A fitted model's guesses for known or invented materials (not first-principles results):

formula; space group; theory; resistivity at 300 K [μΩ cm]
BaMg6GeAsRh3; R-3m; ML-DFT (r2SCAN); 32
Ti2MoS3; Immm; ML-PBEsol + SOC; 56
ZrTc2; P-1, No. 2; ML-DFT (PBEsol); 78
ZrPtBa2; P4/nmm, No. 129; ML-DFT (r2SCAN); 49
LaYAg2As4; P4mm, No. 99; ML-PBEsol + SOC; 23
Ba2SrRu2N4; I4_1/amd, No. 141; ML-DFT (PBEsol); 88
Sc2PdZn; Fm-3m, No. 225; ML-PBEsol + SOC; 23
Ba3Th2UN6; C2/m, No. 12; ML-DFT (r2SCAN); 56